At the ML-r²SCAN level, the Al2O3/crystalline MoNb interface (remark: a learned potential made the glass; this method failed a lab check) shows an effective gate work function φm,eff of 4.11 eV.
According to ML-r²SCAN, the HfO2/crystalline Mo3Pd interface, with 4.5 O/nm² at the interface (remark: a learned potential made the glass; this method failed a lab check) has an effective gate work function φm,eff of 4.51 eV.
At the ML-r²SCAN level, the SiO2/Ca3Re interface (remark: a learned potential made the glass; this method failed a lab check) shows an effective gate work function φm,eff of 2.96 eV.
At the ML-r²SCAN level, the HfSiO4/crystalline NbZr interface (remark: a learned potential made the glass; this method failed a lab check) shows an effective gate work function φm,eff of 3.95 eV.
At the ML-r²SCAN level, the HfO2/MnMo interface (remark: a learned potential made the glass; this method failed a lab check) shows an effective gate work function φm,eff of 3.92 eV.
According to ML-r²SCAN, Ru3Ga on amorphous HfO2 (remark: a learned potential made the glass; this method failed a lab check) has an effective gate work function φm,eff of 4.29 eV.
At the ML-r²SCAN level, crystalline MoTiN2 on amorphous HfO2 (remark: a learned potential made the glass; this method failed a lab check) shows an effective gate work function φm,eff of 3.83 eV.
At the ML-r²SCAN level, the ZrO2/BeMg interface (remark: a learned potential made the glass; this method failed a lab check) shows an effective gate work function φm,eff of 3.54 eV.
According to ML-r²SCAN, the HfO2/crystalline TaNbN2 interface (remark: a learned potential made the glass; this method failed a lab check) has an effective gate work function φm,eff of 4.52 eV.
At the ML-r²SCAN level, the ZrO2/largely disordered NiZr interface, with 4.5 O/nm² at the interface (remark: a learned potential made the glass; this method failed a lab check) shows an effective gate work function φm,eff of 3.61 eV.
According to ML-r²SCAN, crystalline TaTi on amorphous Al2O3 (remark: a learned potential made the glass; this method failed a lab check) has an effective gate work function φm,eff of 3.81 eV.
According to ML-r²SCAN, the HfO2/crystalline Ta3NbC4 interface (remark: a learned potential made the glass; this method failed a lab check) has an effective gate work function φm,eff of 3.95 eV.
At the ML-r²SCAN level, the SiO2/PdRu interface (remark: a learned potential made the glass; this method failed a lab check) shows an effective gate work function φm,eff of 4.52 eV.
At the ML-r²SCAN level, the ZrO2/crystalline Ir3Ni interface (remark: a learned potential made the glass; this method failed a lab check) shows an effective gate work function φm,eff of 4.89 eV.
According to ML-r²SCAN, the Al2O3/OsTi interface (remark: a learned potential made the glass; this method failed a lab check) has an effective gate work function φm,eff of 3.86 eV.
According to ML-r²SCAN, the HfO2/Ti3Tl interface (remark: a learned potential made the glass; this method failed a lab check) has an effective gate work function φm,eff of 3.63 eV.